These notes report only estimates from a machine-learned model of what the named methods would give, not calculations or measurements. Some random noise has been added.

As for Ca(111) in contact with TiN(110) (rock salt type) across an interface containing 5.0e14 H atoms per square centimetre (remark: not checked against measurements), the interfacial work of separation (both surfaces relaxed, impurity retained by the one that binds it more strongly) with ML-r2SCAN comes out at 2.8 J m⁻².
With ML-r2SCAN, the relaxed interfacial work of separation for a film of Pb(001) on TaSi₂(112̄1) (C40 type) with F impurities at 8.7e14 cm⁻² at the interface (remark: not checked against measurements) is 0.37 J m⁻².
Using ML-r²SCAN+rVV10, we find that the relaxed film-substrate work of separation for a film of TiAl(101) on ZrO2-terminated BaZrO₃(001) (cubic perovskite type) with 8.0e14 atoms/cm² of B at the interface (remark: this method failed a lab check: a work of adhesion's change between two substrates) is 1.5 J m⁻².
Property: work of separation after relaxation; system: Al₃Sc(111) on TaN(001) (rock salt structure) with N at a coverage of 0.85 ML where the two meet (remark: not checked against measurements); ML-r2SCAN value: 1.57 J m⁻².
For a system consisting of Al(111) on HfO₂(101) (tetragonal zirconia structure) with 11.1 atoms of O per square nanometre where the two meet (remark: this method failed a lab check: a work of adhesion's change between two substrates), the ML-r²SCAN+rVV10 work of separation (relaxed, with the impurity staying on whichever surface gives the lower energy) is 1.68 J m⁻².
For reference, the ML-r²SCAN+rVV10 work of separation (relaxed, with the impurity staying on whichever surface gives the lower energy) for the Pt(111)/Li₂SiO₃(100) (lithium metasilicate type) junction incorporating an amount of S equivalent to 0.60 ML (remark: this method failed a lab check: a work of adhesion's change between two substrates) is 0.56 J m⁻².
For the Au(111)/Mo-terminated Mo₃Si(001) (A15 type) stack with a sheet density of 4.9e14 N atoms per cm² between the layers (remark: this method has passed no lab check, and failed one on pairs that react), the work of separation after relaxation at the ML-r²SCAN+rVV10 level of theory is about 1.9 J m⁻².
For reference, the ML-r²SCAN+rVV10 work of separation after relaxation for an overlayer of Cr(110) on N-terminated Ti₃AlN(001) (antiperovskite type) with 9.9e14 atoms/cm² of O at the buried interface (remark: this method has passed no lab check, and failed one on pairs that react) is 2.2 J m⁻².
The ML-r2SCAN data give the separation energy per unit area (after relaxation, impurity kept on the side that minimizes the energy) for a film of TiN(001) on CaF₂(110) (fluorite type) with P at an areal density of 13.3 nm^-2 at the interface (remark: not checked against measurements) as 0.1 J m⁻².
Next is the Ni(111)/AlF₃(112̄0) (rhombohedral trifluoride type) boundary decorated with O at 2/3 monolayer coverage (remark: this method failed a lab check: a work of adhesion's change between two substrates), where ML-r²SCAN+rVV10 puts the work of separation after relaxation at 0.5 J m⁻².
Density functional theory with ML-r2SCAN puts the film-substrate work of separation (including relaxation, with the impurity remaining on the surface where it is more stable) for Al(111) bonded to MgB-terminated MgB₂(101̄4) (aluminium diboride type) with N at 6.8 atoms per nm² in between (remark: not checked against measurements) at about 1.98 J m⁻².
The short answer is that the ML-r²SCAN+rVV10 work of separation (relaxed, with the impurity staying on whichever surface gives the lower energy) for the Mg(0001)/LaB₆(111) (calcium hexaboride type) interface with a sheet density of 4.2e14 B atoms per cm² (remark: this method has passed no lab check, and failed one on pairs that react) is 1.6 J m⁻².
The table lists the ML-r²SCAN+rVV10 work of separation after relaxation for a layer of Rh(111) on a substrate of MgO(110) (rock salt type) with H at 0.15 monolayer coverage sandwiched between them (remark: this method failed a lab check: a work of adhesion's change between two substrates) as 2.1 J m⁻².
The work of separation after relaxation for a layer of Al(111) on a substrate of Hf-terminated HfB₂(0001) (aluminium diboride type) with 3.4 Cr atoms per square nanometre sandwiched between them (remark: this method has passed no lab check, and failed one on pairs that react), according to ML-r²SCAN+rVV10, is about 3.4 J m⁻².
As for the Ir(001)/Ga₂O₃(100) (β-gallia structure) junction incorporating a sheet density of 7.1e14 N atoms per cm² (remark: this method failed a lab check: a work of adhesion's change between two substrates), the work of separation with ML-r²SCAN+rVV10 comes out at 0.2 J m⁻².
Next is CaF₂(110) (fluorite type) coated with La(111), with B impurities at 3.2e14 cm⁻² at the boundary (remark: this method failed a lab check: a work of adhesion's change between two substrates), where ML-r²SCAN+rVV10 puts the work of separation (relaxed, with the impurity staying on whichever surface gives the lower energy) at 0.7 J m⁻².
